* NaBF4 [Cmcm], (011) surface: ML-r²SCAN ionization potential 9.52 eV
* junction between SiSn (Sn content 9.375%) and CdMgS (Cd content 12.5%), strained to Ge (001): ML-HSE06 + spin-orbit coupling (remark: this method failed a lab check) VBO (Si0.90625Sn0.09375 relative to Cd0.125Mg0.875S) 2.23 eV
* trigonal Ta2CS2 (tantalum carbosulfide) [P-3m1, trigonal], (0001) surface: ML-r²SCAN work function φ 5.66 eV
* trigonal KScMo2O8 (potassium scandium molybdate) [P3m1, trigonal], Zn_{Sc} defect, optimal growth conditions for forming the defect: ML-r2SCAN with HSE06 band edges (remark: further charges may be stable) defect formation energy at mid-gap 0.83 eV
* monoclinic C2H5NaO6P2Zn [P2_1/c, monoclinic], N_{O} defect: ML-HSE (remark: further charges may be stable) (+/0) thermodynamic transition level above the valence band edge 0.38 eV
* tetragonal Sc2Nb2Si3GeO16 [I-4m2, tetragonal], Cl_{O} defect: ML-HSE (remark: further charges may be stable) (+/0) thermodynamic transition level above the valence band edge 4.00 eV
* orthorhombic Sr6Ir5Au [Cmmm, orthorhombic]: ML-r²SCAN predicted band gap 0.00 eV
* orthorhombic Tb2Sr2Se7 [Aea2, orthorhombic]: ML-r²SCAN bulk elastic modulus 54 GPa